| Crystal | Theory | Result |
|---|---|---|
| body-centered tetragonal In(101) on top of TiSi2(001) (Fddd) | ML-r2SCAN+rVV10 | work function difference (In minus TiSi2) 0.37 eV |
| Fm-3m Ir(111) on Fm-3m Rh2P(100), fit 3 | ML-r2SCAN+rVV10 | work function difference (Ir minus Rh2P) 0.90 eV |
| CsCl-type HoHg(100) on top of orthorhombic MoP2(010) | ML-r2SCAN+rVV10 | work function difference (HoHg minus MoP2) -1.55 eV |
| Pm-3m SrMg(110) on Im-3m V(110) | ML-r2SCAN+rVV10 | work function difference (SrMg minus V) -2.01 eV |
| cubic Ta3Al2C(110) on top of bcc W(110) | ML-r2SCAN+rVV10 | work function difference (Ta3Al2C minus W) -0.82 eV |
| tetragonal MoO2(101) on top of hexagonal Ti2InN(0001), fit 3 | ML-r2SCAN+rVV10 | work function difference (MoO2 minus Ti2InN) -1.14 eV |
| cubic HfN(100) on top of δ-Ni2Si(100), fit 2 | ML-r2SCAN+rVV10 | work function difference (HfN minus Ni2Si) -2.40 eV |
| cubic LaTe(100) on top of cubic Ba3SnO(100) | ML-r2SCAN+rVV10 | work function difference (LaTe minus Ba3SnO) -0.12 eV |
| I4/mcm Ta2Si(112) on Fm-3m CoSi2(111) | ML-r2SCAN+rVV10 | work function difference (Ta2Si minus CoSi2) -1.23 eV |
| cubic Fe4N(110) on top of monoclinic Pd5B2(11-1) | ML-r2SCAN+rVV10 | work function difference (Fe4N minus Pd5B2) -0.84 eV |
| hexagonal Ti(0001) on top of cubic DyH2(111) | ML-r2SCAN+rVV10 | work function difference (Ti minus DyH2) 1.74 eV |
| Pm-3m RuAl(100) on P63/mmc PtSn(10-10) | ML-r2SCAN+rVV10 | work function difference (RuAl minus PtSn) -0.01 eV |